Learned estimates of DFT results for materials that may not exist (not simulated directly).

largely disordered Tl3Ti on amorphous HfO2
functional: ML-DFT (r2SCAN)
remark: a learned potential made the glass
unrelaxed work of separation: 1.29 J m⁻²

Ag3Y on amorphous HfSiO4
functional: ML-DFT (r2SCAN)
remark: a learned potential made the glass
unrelaxed work of separation: 1.56 J m⁻²

a-HfSiO4 with a Ru3Mg overlayer
functional: ML-DFT (r2SCAN)
remark: a learned potential made the glass
unrelaxed work of separation: 1.65 J m⁻²

largely disordered HfPt on amorphous HfO2
functional: ML-DFT (r2SCAN)
remark: a learned potential made the glass
unrelaxed work of separation: 4.10 J m⁻²